Machine-learning estimates, not calculations

## m-hafnia, Co_i-C_Hf complex
surrogate hybrid DFT (HSE06) results
binding energy (positive if they attract) (Fermi level at the host's own trapped hole's level): 0.69 eV

## wurtzite GaN (space group P63mc), As on N's site next to interstitial Cr
ML-hybrid DFT (HSE06) results
binding energy (positive if they attract) (As_N(0) + Cr_i(+2) → As_N–Cr_i(+2)): 0.43 eV

## alpha-quartz silica, Y_Si-As_O complex
estimated hybrid DFT (HSE06) results
remark: shallow levels aren't counted
transition level above valence band (+3/+2): 1.05 eV

## bulk 2H-tungsten diselenide (space group P63/mmc, no. 194), Zr_i diffusion, neutral
ML-hybrid DFT (HSE06) results
migration barrier: 1.78 eV

## HfZrO4 (HZO) (space group Pc, no. 7), Na_i-H_i complex, ordered alloy phase
ML-predicted hybrid DFT (HSE06) results
remark: shallow levels aren't counted
transition level above valence band (0/-1): 5.43 eV

## 2H-molybdenum disulphide, Si_S-Ca_Mo complex
estimated hybrid DFT (HSE06) results
remark: shallow levels aren't counted
transition level above valence band (0/-1): 0.8 eV

## anatase titanium dioxide (space group I41/amd, no. 141), Co_i-Mg_Ti complex
ML-estimated hybrid DFT (HSE06) results
binding energy (positive if they attract) (Fermi level at the host's own trapped hole's level): 0.2 eV

## monoclinic InGaZnO4 (space group P2/m), defect pair of potassium substituting for zinc and zirconium substituting for indium, ordered alloy phase
estimated hybrid DFT (HSE06) results
binding energy (positive if they attract) (K_Zn(+1) + Zr_In(+1) → K_Zn–Zr_In(+2)): 0 eV

## silicon-I, Sn_Si-Pd_Si complex
ML-predicted hybrid DFT (HSE06) results
remark: shallow levels aren't counted
transition level above valence band (0/-1): 0.97 eV

## wurtzite ZnO (space group P63mc), Ti on Zn's site next to interstitial Zn
surrogate hybrid DFT (HSE06) results
binding energy (positive if they attract) (Ti_Zn(+2) + Zn_i(+2) → Ti_Zn–Zn_i(+4)): -1.72 eV

## zinc-blende gallium arsenide, Lu_Ga-As_Ga complex
estimated hybrid DFT (HSE06) results
remark: shallow levels aren't counted
transition level above valence band (+2/+1): 0.47 eV

## MgO (space group Fm-3m), Cl on O's site next to interstitial vanadium (V, which isn't a vacancy)
ML-estimated hybrid DFT (HSE06) results
remark: shallow levels aren't counted
transition level above valence band (+3/+2): 3.48 eV

## C-type yttria, Mn_i-Be_i complex
estimated hybrid DFT (HSE06) results
binding energy (positive if they attract) (Be_i(0) + Mn_i(-1) → Be_i–Mn_i(-1)): 0.44 eV

## monoclinic zirconium dioxide, V_Zr-Ca_Zr complex
ML-predicted hybrid DFT (HSE06) results
binding energy (positive if they attract) (Fermi level at mid-gap): -0.92 eV

## monoclinic gallium(III) oxide, Cr_i-In_Ga complex
ML-predicted hybrid DFT (HSE06) results
binding energy (positive if they attract) (In_Ga(0) + Cr_i(0) → In_Ga–Cr_i(0)): 0.11 eV

## α-quartz germania (space group P3121, no. 152), B_i diffusion, +3 charge state
ML-predicted DFT (r2SCAN) results
migration barrier: 0.83 eV